Estimated by a model fitted to DFT

P63/mmc Dy(10-10) on R-3m SrZrN2(10-14) was studied in ML-r2SCAN+rVV10 (remark: this method failed a lab check: work of separation), where its ideal work of separation (W_sep) equals 1.58 J m-2.
Within ML-r2SCAN+rVV10, F-43m GaAs(110) on F-43m YPtSb(110) is found to have an ideal work of separation (W_sep) of 1.17 J m-2.
Mo₃Ge (100) deposited on ZrSiSe (001) was studied in ML-r2SCAN+rVV10, where its ideal work of separation (W_sep) equals 1.67 J m-2.
Within ML-r2SCAN+rVV10, NdMg₂ (111) deposited on InTe (100) is found to have an ideal work of separation (W_sep) of 1.84 J m-2.